Rough figures, taken from calculations and perturbed at random.

Q: What is the approximate HSE transition level above valence band (0/-2) for Na_Ca–Y_Ca in calcium fluoride (Fm3̄m, No. 225) (remark: the host may rearrange around Na_Ca–Y_Ca(-2))? A: 9.24 eV.
At the approximate HSE level, the transition level above valence band (-1/-2) for Ge_Si–Oᵢ in quartz (silica) (P3₂21, No. 154) is about 4.26 eV.
The approximate HSE transition level above valence band (-1/-2) for C_O–Ga_Si in alpha-quartz silica (remark: C_O–Ga_Si can rearrange into a lower defect) is 6.3 eV.
Approximate PBE0 | C on Al's site next to a vacancy of O in α-Al2O3 (R-3c) (remark: C_Al–v_O(-2) can rearrange into a lower defect; C_Al–v_O(-4) can rearrange into a lower defect; C_Al–v_O(-4) may not be converged; C_Al–v_O can rearrange into a lower defect; the host may rearrange around C_Al–v_O(-4)) | transition level above valence band (-2/-4) | about 7.31 eV
In the case of N_O–Sr_Zr in monoclinic zirconium dioxide (remark: N_O–Sr_Zr(+5) may not be converged), the transition level above valence band (+5/+3) from approximate PBE0 is about 0.96 eV.
Property: transition level above valence band (+2/+1); system: F_O–V_O in ordered Hf₀.₅Zr₀.₅O₂ (Pc, No. 7, ordered mixed crystal); approximate HSE value: 3.13 eV.
We consider Ca_Al–Li_Al in aluminum nitride (remark: the host may rearrange around Ca_Al–Li_Al(+1)), for which the approximate r²SCAN transition level above valence band (+1/0) is about 0.0 eV.
Q: What is the approximate r²SCAN transition level above valence band (+1/0) for Sn_In–Fᵢ in bixbyite indium(III) oxide (Ia3̄, No. 206) (remark: Sn_In–F_i(+1) is lower with its parts further apart)? A: about -0.08 eV.
